# Neural-network predictions

[ML-r²SCAN] C22H40N14S4 (P-1, no. 2): electronic permittivity by r2SCAN = 2.92
[ML-r2SCANh] Ba5Mg3B6O18 (C2/c, no. 15): electronic permittivity = 3.10
[ML-r²SCAN] Ag2HgThTi4O12 (R-3m, no. 166): electronic permittivity = 6.61
[ML-r²SCAN] Sr3Cu10Si5Sn2Se12O8 (P-1, no. 2): electronic permittivity = 6.77